Machine-learning estimates, not calculations

cubic BN, nearest-neighbor Mnᵢ–O_N pair | ML-HSE06 hybrid DFT (remark: shallow levels aren't counted) | (+/0) charge transition level above the VBM 3.91 eV
β-Si3N4 [P63/m], interstitial Li next to interstitial Na | surrogate HSE06 hybrid DFT (remark: shallow levels aren't counted) | (0/2-) charge transition level above the VBM 5.53 eV
monoclinic HfO₂, nearest-neighbor V_O–N_O pair | ML-estimated HSE06 hybrid DFT (remark: shallow levels aren't counted) | (7+/6+) charge transition level above the VBM 0.21 eV
monoclinic ZrO2 [P21/c], F on O's site next to interstitial vanadium (V, which isn't a vacancy) | ML-HSE06 hybrid DFT (remark: shallow levels aren't counted) | (0/-) charge transition level above the VBM 4.94 eV
alpha-Al2O3 [R-3c], interstitial H next to interstitial vanadium (V, which isn't a vacancy) | ML-estimated HSE06 hybrid DFT (remark: shallow levels aren't counted) | (2+/+) charge transition level above the VBM 4.43 eV
α-quartz SiO2 [P3221], interstitial K next to interstitial Li | ML-estimated HSE06 hybrid DFT (remark: shallow levels aren't counted) | (2+/0) charge transition level above the VBM 5.03 eV
beta-Ga₂O₃ [C2/m, No. 12], nearest-neighbor Ta_Ga–Be_Ga pair | ML-HSE06 hybrid DFT (remark: shallow levels aren't counted) | (+/0) charge transition level above the VBM 3.81 eV
α-quartz GeO2 [P3121], Sc on Ge's site next to a vacancy of O | surrogate HSE06 hybrid DFT (remark: shallow levels aren't counted) | (2+/+) charge transition level above the VBM 0.68 eV
zinc-blende ZnS [F4̄3m, No. 216], nearest-neighbor Ti_Zn–Be_Zn pair | surrogate HSE06 hybrid DFT (remark: shallow levels aren't counted) | (2+/+) charge transition level above the VBM 1.36 eV
3C-SiC [F-43m], I on C's site next to O on C's site | estimated HSE06 hybrid DFT (remark: shallow levels aren't counted) | (2+/+) charge transition level above the VBM 1.68 eV
cubic C [Fd3̄m, No. 227], nearest-neighbor Nᵢ–Sn_C pair | ML-predicted HSE06 hybrid DFT (remark: shallow levels aren't counted) | (0/-) charge transition level above the VBM 3.13 eV
wurtzite GaN [P6₃mc, No. 186], nearest-neighbor Beᵢ–S_N pair | ML-HSE06 hybrid DFT (remark: shallow levels aren't counted) | (3+/+) charge transition level above the VBM 2.82 eV
zinc-blende SiGe [F4̄3m, No. 216], complex of an O interstitial defect and a vanadium substitutional on Si, ordered alloy | estimated HSE06 hybrid DFT (remark: shallow levels aren't counted) | (+/0) charge transition level above the VBM 0.21 eV
wurtzite AlN [P6₃mc, No. 186], nearest-neighbor Nb_Al–Al_N pair | ML-estimated HSE06 hybrid DFT (remark: shallow levels aren't counted) | (+/0) charge transition level above the VBM 3.3 eV
2H-MoS₂ [P6₃/mmc, No. 194], nearest-neighbor W_Mo–Ca_Mo pair | ML-predicted HSE06 hybrid DFT (remark: shallow levels aren't counted) | (0/-) charge transition level above the VBM 0.23 eV
cubic GaSb, nearest-neighbor Sr_Ga–Sr_Ga pair | ML-predicted HSE06 hybrid DFT (remark: shallow levels aren't counted) | (-/2-) charge transition level above the VBM 0.21 eV
diamond cubic Si, nearest-neighbor Crᵢ–Ba_Si pair | ML-estimated HSE06 hybrid DFT (remark: shallow levels aren't counted) | (0/-) charge transition level above the VBM 1 eV
zinc-blende GaP [F4̄3m, No. 216], nearest-neighbor F_P–Cd_Ga pair | ML-predicted HSE06 hybrid DFT (remark: shallow levels aren't counted) | (0/-) charge transition level above the VBM 1.49 eV
CuAu-I ordered GaInAs₂, nearest-neighbor C_As–Ba_In pair, ordered alloy | estimated HSE06 hybrid DFT (remark: shallow levels aren't counted) | (-/2-) charge transition level above the VBM 0.51 eV
cubic CaF₂, nearest-neighbor Hf_Ca–Hf_Ca pair | surrogate HSE06 hybrid DFT (remark: shallow levels aren't counted) | (2+/+) charge transition level above the VBM 7.64 eV
A-La₂O₃, nearest-neighbor Coᵢ–V_La pair | surrogate HSE06 hybrid DFT (remark: shallow levels aren't counted) | (0/-) charge transition level above the VBM 2.41 eV
B1 MgO, nearest-neighbor Fᵢ–Al_Mg pair | surrogate HSE06 hybrid DFT (remark: shallow levels aren't counted) | (2+/+) charge transition level above the VBM 0.23 eV
monoclinic ZrHfO₄ [Pc, No. 7], nearest-neighbor V_Zr–La_Zr pair, ordered alloy | ML-HSE06 hybrid DFT (remark: shallow levels aren't counted) | (+/0) charge transition level above the VBM 0.74 eV
anatase (TiO₂), nearest-neighbor Fe_Ti–Cu_Ti pair | estimated HSE06 hybrid DFT (remark: shallow levels aren't counted) | (+/0) charge transition level above the VBM 0.99 eV
zinc-blende AlAs [F-43m], Ba on Al's site next to Lu on Al's site | ML-HSE06 hybrid DFT (remark: shallow levels aren't counted) | (+/0) charge transition level above the VBM 0.49 eV
bixbyite In₂O₃ [Ia3̄, No. 206], nearest-neighbor Sr_In–Mg_In pair | ML-estimated HSE06 hybrid DFT (remark: shallow levels aren't counted) | (-/2-) charge transition level above the VBM 1.5 eV
2H-WSe2 [P63/mmc], Ag on W's site next to interstitial Cr | ML-HSE06 hybrid DFT (remark: shallow levels aren't counted) | (+/0) charge transition level above the VBM 0.27 eV
rhombohedral LaAlO3 [R-3c], Ba on Al's site next to Hf on Al's site | ML-estimated HSE06 hybrid DFT (remark: shallow levels aren't counted) | (3+/2+) charge transition level above the VBM 0.09 eV
wurtzite ZnO [P6₃mc, No. 186], nearest-neighbor Nb_Zn–Ag_Zn pair | surrogate HSE06 hybrid DFT (remark: shallow levels aren't counted) | (2+/+) charge transition level above the VBM 1.93 eV